ML estimates for known or invented materials (not first-principles results):

Compound & Space group & Functional & Polaron binding energy for electrons [meV] \\
\hline
B1 O2 Rb1 & R$\bar{3}$c & ML-r2SCAN meta-GGA & 155 \\
Sn3 Sr1 Te4 & Pm & ML-r²SCAN+rVV10 and r²SCAN & 6 \\
Cl2 Mg2 O3 Si1 & I4/m & ML-r2SCAN meta-GGA & 132 \\
Nb1 O6 Sr2 Y1 & P2$_{1}$/c & ML-r2SCAN meta-GGA & 205 \\